Estimates from a network trained on simulations for materials that may not exist.

* Nb3Ir on Ge(111): ML-r²SCAN with HSE06 band edges (remark: this method failed a lab check) electron barrier 0.5 eV